Q: What does ML-r2SCAN with hybrid band edges give for amorphous Y0.8Al0.2O1.5 on GaAs (remark: a learned potential made the glass; this method failed a lab check)?
A: The conduction band offset (barrier for electrons) is 1.95 eV.

Q: What does ML-r2SCAN+rVV10 with HSE06 band edges give for a monoclinic Bi2O3(10-1)/monoclinic BiVO4(010) stack?
A: The ΔE_v (Bi2O3 relative to BiVO4) is 0.95 eV.